Surrogate-model predictions

[ML-DFT (r2SCAN)] orthorhombic yttrium trifluoride, Cu hopping between interstitial positions, q = +1: migration barrier = 1.07 eV
[ML-predicted hybrid DFT (HSE06)] monoclinic HfO2 in P21/c, I on O's site next to Ti on Hf's site: E_bind for (I_O-Ti_Hf) (q = +5) from I_O (q = +5) + Ti_Hf (q = 0) (> 0 is attractive) = 1.33 eV